Machine-learning estimates for known or invented materials (not simulated directly).

MgMo2O7 (space group P21) by ML-HSE06 hybrid DFT -> electronic permittivity 2.72
CaYSc3In3Ni16 (space group No. 14) by ML-r2SCAN meta-GGA -> shear modulus 59 GPa
Mg9In3Cu2Ir4 intermetallic (space group No. 136) by ML-r2SCAN meta-GGA -> estimated band gap 0.00 eV
calcium titanium silicate (100) [P2_1/c] grown on zirconium disulfide (0001) [P-3m1] by ML-r2SCAN+rVV10 with HSE06 band edges -> valence offset (film less substrate) -1.60 eV
yttrium scandium oxide (Y3ScO6) (space group No. 36), point defect Pd_i, growth conditions most conducive to defect formation by ML-r2SCAN with HSE06 band edges (remark: further charges may be stable) -> formation energy with Fermi level in mid gap 3.64 eV
WO(PO4) (space group No. 33), (0 1 1)-oriented surface, from the bulk band edges by ML-r2SCAN+U -> ionization energy 7.98 eV
ErNiBe intermetallic (space group No. 25) by ML-r2SCAN meta-GGA -> phonon-limited resistivity at 300 K 31.2 μΩ cm
In0.0625Ga0.9375As0.5625Sb0.4375/In0.25Al0.75As0.5Sb0.5 heterostructure on InP(001) by ML-HSE06+SOC (remark: this method failed a lab check) -> hole barrier from the first layer into the second 0.23 eV
cesium calcium cerium sulfide (Cs2CaCe2S6) (space group No. 12), (2 0 -1)-oriented surface by ML-r2SCAN+rVV10 -> surface energy 0.38 J/m²
ZnAs2F12 (space group P-1) by ML-r2SCAN+rVV10 (remark: without LO-TO splitting) -> highest zone-center phonon 764 cm⁻¹
LaAl0.75Sc0.25O3/Ba0.5Pb0.5TiO3 on BaZr0.25Ti0.75O3(001) by an ML model of a dielectric-dependent hybrid+SOC (remark: this method failed a lab check) -> hole barrier from the first layer into the second -0.78 eV
scandium(0001)/zirconium trisulfide monolayer junction by ML-r2SCAN+rVV10 with HSE06 band edges (remark: this method failed a lab check) -> electron barrier -0.07 eV
lanthanum tin antimonide (La4Sn2Sb) (space group No. 122) by ML-r2SCAN meta-GGA -> bulk modulus 50.1 GPa
Fr2SnBi2 intermetallic (space group No. 72) by ML-HSE06 hybrid DFT -> electronic permittivity 8.1
TiFeAl (space group Amm2), (100) surface by ML-r2SCAN meta-GGA -> adsorption energy of C by r2SCAN 1.49 eV
BeO (space group P63mc), Ga on Be's site, in the growth that favours it most by ML-r2SCAN with HSE06 band edges (remark: further charges may be stable) -> formation energy with Fermi level in mid gap 2.04 eV
cadmium iron nickel fluoride (Cd3FeNi2F18) (space group No. 2) by ML-r2SCAN+U -> bulk modulus 33.0 GPa
Cs2TaW3O12 (space group C2), (100) surface, from the bulk band edges by ML-r2SCAN+U+rVV10 -> ionization energy 4.19 eV
AcLuSnWO7 (space group P21/m) by ML-HSE06 hybrid DFT -> static dielectric constant 26.0
magnesium zinc tungsten oxide (MgZn3W4O16) (space group No. 9) by ML-r2SCAN, quasi-harmonic to first order -> mean linear thermal expansion at 300 K by r2SCAN 7.0 10⁻⁶/K
amorphous B73La27 oxide by ML-r2SCAN meta-GGA (remark: a learned potential made the glass) -> static dielectric constant 9.7
Bi4O4I3Cl (space group Amm2) by ML-r2SCAN+rVV10 -> mean lattice thermal conductivity with one isotope of each element at 300 K by the Boltzmann equation in r2SCAN 1.92 W/(m K)
Zr4Al2Ge3Ru9 (space group No. 194) by ML-r2SCAN meta-GGA -> estimated band gap 0.00 eV
CsRbCaH4 (space group F222) by ML-r2SCAN meta-GGA -> electronic permittivity 2.85
amorphous Fe45Hf44Zr11 oxynitride with 50% N by ML-r2SCAN+rVV10 (remark: a learned potential made the glass) -> formation energy -2.06 eV/atom
Al0.6875Ga0.3125P0.8125Sb0.1875/AlAs0.5625P0.4375 on Ge(110) by ML-HSE06+SOC (remark: this method failed a lab check) -> hole barrier from the first layer into the second 0.40 eV
Ca5Zr10Sc3Ta2N20 (space group No. 156), Ca_Zr + Zr_Ca antisite pair, charge: 0 by ML-r2SCAN meta-GGA -> energy to exchange two nearby atoms -0.21 eV
PrIrSb (space group Pnma), (001) surface by ML-DFT (PBEsol) -> surface energy 1.22 J/m²
Cs2Hf2InCu2SbS7 (space group Cmm2), temperature: 300 by ML-r2SCAN+D4 -> mean lattice thermal conductivity with one isotope of each element at 300 K by the Boltzmann equation in r2SCAN 0.80 W/(m K)
manganese scandium indium fluoride (MnScInF6) (space group No. 149) by ML-HSE06 hybrid DFT -> estimated band gap 4.81 eV
HfSr2Ge (space group P42/n), (201) surface by ML-r2SCAN meta-GGA -> surface energy 0.60 J/m²
BaTiGe2O7 (space group P4bm) by ML-r2SCAN meta-GGA -> shear modulus 45.4 GPa